Properties predicted by machine learning for possibly hypothetical materials:

Calculations on Am$_4$OBr$_6$ (space group P2$_1$, No. 4) with ML-r2SCAN+rVV10 yield an effective mass of electrons of 0.4 m_0.